ML-HSE06 gives Sr2Ti7O16 in P3_121, trigonal a low-frequency dielectric constant of 57.7. ML-r2SCAN and HSE06 gives Al2Zn3Ga4P6S3 in P63 a low-frequency dielectric constant of 9.8. ML-r2SCAN gives RhGaS in P2_13, cubic a low-frequency dielectric constant of 32.1. ML-r2SCAN and r2SCAN+rVV10 gives lithiowodginite (LiTa3O8) a low-frequency dielectric constant of 27.8. ML-r2SCAN gives CaSiP2 in P-6c2, hexagonal a low-frequency dielectric constant of 15.5. ML-r2SCANh gives RbB2Mo2O11 in I4/mmm, tetragonal a low-frequency dielectric constant of 7.3. ML-r2SCAN and HSE06 predicts that YZnN3 in P-1, triclinic has a low-frequency dielectric constant of 15.1. ML-HSE06 predicts that Rb2ZnGeO4 in P4_2/mnm, tetragonal has a low-frequency dielectric constant of 8.1. ML-r2SCAN0 predicts that KInZrF6 in P-31c has a low-frequency dielectric constant of 11.1. ML-r2SCAN and r2SCAN+rVV10 predicts that In2AsPSe8 in P4_222, tetragonal has a low-frequency dielectric constant of 10.5. ML-r2SCAN gives Cu3VO6 in P4_32_12, tetragonal a low-frequency dielectric constant of 16.0. ML-r2SCAN gives Ag2ZnGeSe4 in P2_1/m, monoclinic a low-frequency dielectric constant of 11.6. ML-r2SCAN predicts that ordered In0.5Ga0.25Al0.25As in Pc, monoclinic has a low-frequency dielectric constant of 13.5. ML-r2SCAN predicts that CaPbAu2Se2F2 in C2221 has a low-frequency dielectric constant of 28.2. ML-r2SCAN and r2SCAN+rVV10 gives CaGa2Se2S2 in Cccm, orthorhombic a low-frequency dielectric constant of 11.5. ML-r2SCAN and HSE06 gives SrSnF4 in P4/nmm, tetragonal a low-frequency dielectric constant of 20.9. ML-r2SCAN gives Cs2SeOF4 in Cmcm, orthorhombic a low-frequency dielectric constant of 6.7. ML-PBEsol+U predicts that NaMn2AsO6 in R3, rhombohedral has a low-frequency dielectric constant of 16.0. ML-r2SCAN gives Cs2BiAlS4 in R-3m, rhombohedral a low-frequency dielectric constant of 22.6. ML-r2SCAN predicts that LaZn3N3 in I4/m, tetragonal has a low-frequency dielectric constant of 35.3. ML-r2SCAN and HSE06 predicts that Li2AuSiO4 in C2/c, monoclinic has a low-frequency dielectric constant of 8.8. ML-r2SCAN predicts that Ba2CaO3 in C2/c, monoclinic has a low-frequency dielectric constant of 23.1. ML-r2SCAN and HSE06 gives Gd3YO6 in Cmc2_1, orthorhombic a low-frequency dielectric constant of 16.3. ML-B3LYP predicts that RaTm2Se4 in Pnma has a low-frequency dielectric constant of 14.0. ML-r2SCAN gives Cu2MgGeSe3S in Cm, monoclinic a low-frequency dielectric constant of 11.0. ML-r2SCAN+U, with HSE06's ε∞ gives BaSr7Mo8O24 in Pnma a low-frequency dielectric constant of 25.8. ML-r2SCAN gives Na6Cd2O2(O2)3 in C2221 a low-frequency dielectric constant of 8.6. ML-r2SCAN and r2SCAN+rVV10 gives GeTe2Se3S3 in R3, rhombohedral a low-frequency dielectric constant of 17.7. ML-r2SCAN gives TlZnAlF6 in Imma, orthorhombic a low-frequency dielectric constant of 12.7. ML-r2SCAN and r2SCAN+rVV10 predicts that ordered Mg0.5Hg0.25Cd0.25Se in I-42m, tetragonal has a low-frequency dielectric constant of 10.0. ML-r2SCAN and r2SCAN+rVV10 predicts that NaLiCl2 in P63mc has a low-frequency dielectric constant of 5.29. ML-r2SCAN predicts that Mg2MoP2O8 in P-1, triclinic has a low-frequency dielectric constant of 6.7.